Values estimated by a neural network.

[ML-r2SCAN+rVV10 shifted to the HSE06 gap] Ca3Ce2HfSb6 (C2/m): optical anisotropy Δn (589 nm) = 0.39
[ML-r2SCAN+rVV10 shifted to the HSE06 gap] RbAuI₄ (I4/mmm, No. 139): optical anisotropy Δn (589 nm) = 1.37
[ML-r2SCAN+rVV10 shifted to the HSE06 gap] C₁₂H₁₅CsBr₂O₅ (P1̄, No. 2): optical anisotropy Δn (589 nm) = 0.158
[ML-r2SCAN+rVV10 shifted to the HSE06 gap] LaSCl (Pmmn, No. 59): optical anisotropy Δn (589 nm) = 0.177
[ML-r2SCAN shifted to the HSE06 gap] La₃MgInS₇ (P6₃, No. 173): optical anisotropy Δn (589 nm) = 0.0186
[ML-r2SCAN+U shifted to the HSE06 gap] Fe₆Sn₄Bi₁₇S₃₆O₁₂ (R3m, No. 160): optical anisotropy Δn (589 nm) = 0.36
[ML-r2SCAN+rVV10 shifted to the HSE06 gap] Ba₂SnTe₃ (Immm, No. 71): optical anisotropy Δn (589 nm) = 1.39
[ML-r2SCAN+rVV10 shifted to the HSE06 gap] Sc₂₁In₇HgSe₄₅ (Imm2, No. 44): optical anisotropy Δn (589 nm) = 0.235